Predictions of a model fitted to DFT for possibly hypothetical materials (not first-principles results):

Calculations on Mn₉B₂As₆Pd₉C (#8) with ML-DFT-r2SCAN yield an average elastic wave velocity v_m of 2.48 km/s.

With ML-DFT-r2SCAN, we obtain for Mn2RhGe2 (I4/mmm) a lowest-energy plasmon of 17.7 eV.

Calculations on SmBi(BO₃)₂ (#148) with ML-DFT-r2SCAN yield an infrared intensity sum of 11532 km/mol.

With ML-r²SCAN shifted to the HSE06 gap, we obtain for Li₂CoV₂Se₆ (lithium cobalt vanadium selenide) (#2) a n_∞ of 3.44.